Estimated by a model fitted to DFT

A complex of a tungsten atom occupying a hafnium lattice site and a niobium atom occupying a hafnium lattice site (WHf–NbHf) in monoclinic HfO₂ was studied in ML-predicted HSE06, where its complex binding energy (neutral defects, energy released on pairing) equals 0.05 eV.